Estimated by a model fitted to DFT

hexagonal Hf5Ge3(10-10) deposited on trigonal HfS2(0001) / ML-predicted r2SCAN+rVV10 (remark: this method failed a lab check: work of separation) / ideal work of separation: 2.02 J m-2